Surrogate-model predictions (not first-principles results)

| formula | symmetry | method | average energy of the polar longitudinal-optic modes [meV] |
|---|---|---|---|
| Be₂TeO₅ | Imm2, #44 | ML-DFT-r2SCAN | 94.6 |
| CaBr₂ | Ibam, #72 | ML-r2SCAN+rVV10 and r2SCAN | 26.6 |
| SrMgTaAg₃Te₆ | P-43m, #215 | ML-r2SCAN+rVV10 and r2SCAN | 15.9 |
| Cs₂CuSbSe₂S₂ | P2₁, #4 | ML-r2SCAN+rVV10 and r2SCAN | 15.7 |
| Bi₂Cr₃O₁₂ | Pbcn, #60 | ML-DFT-r2SCAN | 42.1 |
| MgCdNi₂Se₄ | I-42m, #121 | ML-r2SCAN+rVV10 and r2SCAN | 27.7 |
| MgCdSi2As4 | I-4 | ML-DFT-r2SCAN | 35.6 |
| Na₃FeH₅ | Cmcm, #63 | ML-DFT-r2SCAN | 44.6 |
| RaAl(BO₃)F₂ | P6₃/m, #176 | ML-DFT-r2SCAN | 44.8 |
| BaMgPF | P4/nmm, #129 | ML-DFT-r2SCAN | 34.7 |
| HgGa₂Se₂S₂ | Cccm, #66 | ML-r2SCAN+rVV10 and r2SCAN | 21.8 |
| LaY₁₅O₂₄ | C2, #5 | ML-DFT-r2SCAN | 72.1 |